Within ML-r²SCAN, amorphous C62H17Si11B10 at 2.359 g/cm³ (remark: a learned potential made the glass) is found to have a static dielectric constant ε0 of 11.6.

amorphous La64Si30Zr6 oxynitride with 22% N was studied in ML-r²SCAN (remark: a learned potential made the glass), where its static dielectric constant ε0 equals 21.2.

Within ML-r²SCAN, a-Nb0.47Ti0.43W0.1O2.33 (remark: a learned potential made the glass) is found to have a static dielectric constant ε0 of 24.9.

a-Al0.64Na0.36O1.14 was studied in ML-r²SCAN (remark: a learned potential made the glass), where its static dielectric constant ε0 equals 7.47.

amorphous Hf40Zr33Si27 oxide was studied in ML-r²SCAN (remark: a learned potential made the glass), where its static dielectric constant ε0 equals 14.9.

Within ML-r²SCAN, amorphous boron-carbon-nitrogen-hydrogen (37 at.% B, 33 at.% C, 25 at.% N and 5 at.% H, 2.817 g/cm3) (remark: a learned potential made the glass) is found to have a static dielectric constant ε0 of 10.0.

amorphous Si68Sr32 oxynitride with 19% N was studied in ML-r²SCAN (remark: a learned potential made the glass), where its static dielectric constant ε0 equals 8.3.

amorphous La82C18 oxynitride with 50% N was studied in ML-r²SCAN (remark: a learned potential made the glass), where its static dielectric constant ε0 equals 27.1.

a-Si0.72Hf0.28O2 was studied in ML-r²SCAN (remark: a learned potential made the glass), where its static dielectric constant ε0 equals 6.11.

Within ML-r²SCAN, amorphous silicon lanthanum oxynitride (La/(Si+La) = 0.25, N/(N+O) = 0.58) (remark: a learned potential made the glass) is found to have a static dielectric constant ε0 of 12.5.

a-Sn0.37Sr0.33Zn0.3O1.37 was studied in ML-r²SCAN (remark: a learned potential made the glass), where its static dielectric constant ε0 equals 13.7.

amorphous Sr73Ni27 oxynitride with 71% N was studied in ML-r²SCAN (remark: a learned potential made the glass), where its static dielectric constant ε0 equals 15.0.